ML-r2SCAN+rVV10 gives the Pt(111)/Li3PO4(010) interface (remark: this method failed a lab check) a work of separation of 0.7 J/m².
ML-DFT (r2SCAN) gives a neutral Cr monovacancy in CrCoSb (Pnma) (Cr-rich limit) a defect formation energy of 0.3 eV.
ML-r2SCAN+rVV10 with HSE06 band edges predicts that the In(101)/SrMoO4(001) interface has an electron barrier of 0.8 eV.
ML-r2SCAN+rVV10 predicts that a bilayer of MoCu2Te4 (remark: this method failed a lab check) has a work of separation of 0.34 J/m².
ML-r2SCAN+rVV10 gives the (010) surface of Cs4Y2O5 (C2/m) an ionization potential of 2.6 eV.
ML-DFT (r2SCAN) predicts that BaAuSb (I4_1md) has a resistivity at 300 K of 84 μΩ cm.
ML-DFT (r2SCAN) gives YSc2Ni4Ge4 (Immm) an estimated band gap of 0.0 eV.
ML-DFT (r2SCAN) gives Ra3GaN3 (Cmcm) an energy of formation of -0.5 eV per atom.
ML-r2SCAN+rVV10 predicts that a-Si0.57Na0.28Mg0.15O1.43 (remark: a learned potential made the glass) has a Young's modulus of 61 GPa.
ML-RPBE predicts that the (211) surface of GdAl4 (Imma) has an adsorption energy of CO by RPBE of -0.9 eV.
ML-r2SCAN+rVV10 gives a-In0.5As0.42P0.08 (remark: a learned potential made the glass) a formation energy of -0.2 eV/atom.
ML-DFT (r2SCAN) predicts that Zr0.44Al0.22Sc0.04B0.3 metallic glass (remark: a learned potential made the glass) has a formation energy of -0.4 eV/atom.